Ag<sub>5</sub>Hf<sub>2</sub>F<sub>13</sub> [P1, triclinic] | an ML model of an optimally tuned hybrid with spin-orbit coupling | estimated band gap: 5.47 eV
LaSiP<sub>3</sub> [Pna2<sub>1</sub>, orthorhombic] | ML-DD-RSH-CAM with spin-orbit coupling | estimated band gap: 0.98 eV